Within ML-r2SCAN, PdCdS₃ (P2₁/m) is found to have a valence-band hole effective mass of 0.78 mₑ.
Within ML-r2SCAN+rVV10 with HSE06 band edges, the Fe(100)/single-layer BiOBr junction (remark: this method failed a lab check) is found to have an electron Schottky barrier of -0.70 eV.
Within ML-r2SCAN with HSE06's shift, amorphous Mg₂₅.₁Si₁₂.₇Y₄.₇O₅₇.₅ (remark: a learned potential made the glass; this method failed a lab check) is found to have an estimated band gap energy by the Tauc method of 5.57 eV.
the (001) BiLaSrSe₃ surface (Pnma) was studied in an ML model of the study of adsorption in HSE06+D4 (starting from r2SCAN+rVV10's structures), where its energy of adsorption of sulfur from D4-corrected HSE06 equals -0.36 eV.
Within an ML model of a learned potential, amorphous Sc₁₉.₆Si₁₄.₈Y₂.₆O₆₃ is found to have a density ρ of 3.31 g/cm^3.
Within ML-r2SCAN+rVV10, HfGeO (P1̄) is found to have a ΔE_f of -2.10 eV/atom.
the Au(100)/single-layer SnS₂ junction was studied in ML-r2SCAN+rVV10 with HSE06 band edges (remark: this method failed a lab check), where its electron Schottky barrier equals 0.18 eV.
Within ML-r2SCAN, the PtTl/a-HfO₂ interface, with 7 O/nm² at the interface (remark: a learned potential made the glass) is found to have an unrelaxed work of separation of 2.23 J m⁻².
In₂Ba₃P₄ (Pnnm) was studied in ML-r2SCAN, where its electron effective mass equals 0.250 mₑ.
Au₄Ta₃Pd₃ (P6̄2m) was studied in ML-PBEsol, where its bulk elastic modulus equals 214 GPa.
Within ML-r2SCAN, Ga₆Mn₂P (R3̄m) is found to have a plasma energy ħω_p of 3.48 eV.
Pnma LaGaO3(001) on P4mm BaTiO3(110), fit 2 was studied in ML-r2SCAN+rVV10 with HSE06 band edges, where its E_v(film) - E_v(substrate) equals -0.06 eV.
the (110) Mg₄Si₆O₆N₆Se surface (P4̄3m) was studied in ML-r2SCAN, where its ionisation energy equals 5.36 eV.
Within ML-r2SCAN+rVV10, amorphous Te₂₇.₉La₆.₅O₆₅.₆ (remark: a learned potential made the glass) is found to have a per-atom formation energy of -1.59 eV/atom.
Within ML-r2SCAN, Pd2SbTe2 (C2/m) is found to have a plasma energy ħω_p of 4.04 eV.
Al₂ZnSrS₅ (C2/m) (temperature: 300) was studied in ML-r2SCAN, where its r2SCAN-BTE orientationally averaged lattice thermal conductivity at 300 K in the isotopically pure limit equals 1.57 W m⁻¹ K⁻¹.
Ti2Zn4Bi2O11 (P1) was studied in ML-r2SCAN, where its r2SCAN-BTE orientationally averaged lattice thermal conductivity at 300 K in the isotopically pure limit equals 1.93 W m⁻¹ K⁻¹.
amorphous Ge₂₃.₂B₁₀.₈La₃.₄O₅₂.₆N₁₀ was studied in ML-r2SCAN with HSE06's shift (remark: a learned potential made the glass; this method failed a lab check), where its estimated band gap energy by the Tauc method equals 4.44 eV.
Within ML-r2SCAN, the crystalline Ti₃Re/a-Al₂O₃ interface (remark: a learned potential made the glass; this method failed a lab check) is found to have an eWF of 3.79 eV.
Ca on Bi's site in CaBi6V4O20 (P-1) (in the growth that favours it most) was studied in ML-r2SCAN with HSE06 band edges (remark: further charges may be stable), where its defect formation enthalpy with the Fermi energy at midgap equals 0.33 eV.
Within ML-r2SCAN+rVV10, Pnna BiNbO4(010) on Pn-3m Cu2O(111) (remark: this method failed a lab check) is found to have a separation work of 0.97 J m⁻².
Within ML-r2SCAN, the (201) surface of Ca5Rh2Ag (I4/mcm) is found to have a work function Φ of 2.85 eV.
Ni₄BaP₆ (P1̄) was studied in ML-r2SCAN, where its shear modulus equals 69 GPa.
CuAu(101) on Sc2O3(110) (bixbyite structure) was studied in ML-r2SCAN+rVV10 (remark: this method failed a lab check), where its ideal work of separation (W_sep) equals 1.01 J m⁻².